Estimates, from a fitted model

For each compound: ML-estimated Debye temperature [K]; ML-estimated ΔH_f [eV/atom]
Nb20.4Fe5.7Sb3.85Te0.05 | 363, -0.18
LaNiSi3 | 441, -0.69
CaNi2Ge2 | 323, -0.55
HoRh₂Sn₂ | 254, -0.81
ErNiAg₄C₂ [R3̄m] | 238, 0.10
HgI0.01Br0.99 | 106, -0.53
ErAsO4 | 440, -2.72
La₂Ga₂Fe₁₅ | 331, -0.09